GeLaRh (space group #109) was studied in ML-r²SCAN, where its Young's modulus equals 64 GPa. Ag3N6NbV2 (space group #14) was studied in ML-r²SCAN, where its Young's modulus equals 104 GPa.